Machine-learning estimates, not calculations

ML-predicted HSE06 predicts that the Ge_C substitutional defect and Sn substituting for Si on neighbouring sites in 4H-SiC has a binding energy (positive if they attract) (between neutral defects) of -0.38 eV.

ML-estimated HSE06 gives Sb at a site normally held by Ti adjacent to Nb occupying one Ti site in rutile TiO2 an association energy for Nb_Ti(+1) + Sb_Ti(0) → Nb_Ti–Sb_Ti(+1) of -0.04 eV.

surrogate HSE06 gives an In_Zr substitution beside Be replacing a Zr atom in monoclinic ZrO2 [P21/c] an energy released by the reaction Be_Zr(+1) + In_Zr(+1) → Be_Zr–In_Zr(+2) of 1.06 eV.

ML-estimated HSE06 gives C on Hf's site next to Lu on Hf's site in polar orthorhombic HfO2 [Pca21] a binding energy (positive if they attract) (C_Hf(0) + Lu_Hf(-1) → C_Hf–Lu_Hf(-1)) of 0.41 eV.

ML-HSE06 gives Zr on Ga's site next to interstitial N in β-Ga2O3 a binding energy, neutral complex from neutral partners of 2.34 eV.

ML-HSE06 gives Mg on the Si site paired with a vacancy on the Si site in alpha-quartz SiO2 [P3221] an energy lowering upon pairing, Mg_Si(+1) + v_Si(0) → Mg_Si–v_Si(+1) of 3.46 eV.

estimated HSE06 gives Ag on Hf's site next to a vacancy of O in HfZrO4 [Pc] (an ordered alloy) a binding energy of the neutral pair of 7.03 eV.

ML-HSE06 gives Si at a site normally held by B as a nearest neighbour of the Lu-on-B substitution in cubic BN a complex binding energy for total charge +1 of -0.01 eV.

surrogate HSE06 predicts that interstitial Li next to interstitial N in wurtzite GaN has a binding energy (positive if they attract) (between neutral defects) of 2 eV.

ML-HSE06 gives one S atom in place of a host Ge atom in the first coordination shell of an interstitial Cu atom in germanium a binding energy, neutral complex from neutral partners of 0.79 eV.

ML-HSE06 predicts that Hf at a site normally held by La with an extra Na atom between lattice sites as its nearest neighbour in hexagonal La2O3 [P-3m1] has a binding energy (Fermi level at the conduction band's bottom) of 0.34 eV.

estimated HSE06 predicts that selenium replacing an oxygen atom next to an extra, interstitial fluorine atom in bixbyite In2O3 [Ia-3] has a binding energy for E_F pinned at mid-gap of 1.29 eV.

estimated HSE06 predicts that Cd on Ge's site next to interstitial F in zinc-blende SiGe (an ordered alloy) has a binding energy when E_F lies at the conduction band's bottom of -0.41 eV.

ML-HSE06 gives the 1NN complex of the S-on-O substitution with a single Zn atom replacing Al in α-Al2O3 a pair binding energy at total charge +5 of 2.19 eV.

ML-HSE06 predicts that the Bi_C-O_C complex in diamond (C) has a binding energy of the pair in charge state 0 of 5.08 eV.

ML-HSE06 predicts that one P atom in place of a host Sr atom with N at a site normally held by O as its nearest neighbour in tetragonal SrTiO3 [I4/mcm] has a neutral binding energy of 2.21 eV.